Estimates only: a machine-learned model predicted what each named method would give, and no value below is a calculation or measurement. Some random noise has been added.

[ML-predicted r2SCAN+rVV10] The relaxed separation work for NiAl(110) on TiB(210) (FeB structure) with O at 11.5 atoms per nm² between them (remark: this method has passed no lab check, and failed one on pairs that react) is 1.07 J/m2.
The work of separation after relaxation that ML-predicted r2SCAN assigns to TiN(001) on MgO(110) (rock salt structure) with F impurities at 5.4e14 cm⁻² between them (remark: not checked against measurements) is about 1.1 J/m2.
As for the TiN(001)/Al-ended 211 MAX-type V2AlC(0001) interface with 0.45 ML of B (remark: this method has passed no lab check, and failed one on pairs that react), the relaxed separation work with ML-predicted r2SCAN+rVV10 comes out at about 2.1 J/m2.
The predicted relaxed work of separation (impurity left on the energetically preferred surface) for Ir(001)/Al2O3(100) (β-gallia structure) with H at a dose of 1.2e15 cm^-2 between film and substrate (remark: this method failed a lab check: a work of adhesion's change between two substrates), using ML-predicted r2SCAN+rVV10, is 0.53 J/m².
Evaluating the relaxed separation work for the Ag(001)/corundum-type Al2O3(0001) interface with P at a dose of 1.0e15 cm^-2 (remark: not checked against measurements) with ML-predicted r2SCAN gives about 0.4 J/m2.
The ML-predicted r2SCAN+rVV10 relaxed separation work for an overlayer of Ni(111) on N-ended Ta2N(11-21) (ε-Fe2N structure) with 0.63 ML of Al at the buried interface (remark: this method has passed no lab check, and failed one on pairs that react) is about 2.3 J/m².
Estimated relaxed work of separation (impurity left on the energetically preferred surface) for sinoite-type Si2N2O(110) covered first with 9.9 atoms of Mg per square nanometre and then with Pd(111) (remark: not checked against measurements) (ML-predicted r2SCAN): 2.1 J/m2.
According to ML-predicted r2SCAN, the work of separation (relaxed, with the impurity staying on whichever surface gives the lower energy) for Sr(111)/N-ended ε-Fe2N-type Ta2N(-12-11) with H at 6.9 atoms per nm² between film and substrate (remark: not checked against measurements) equals 1.38 J/m2.
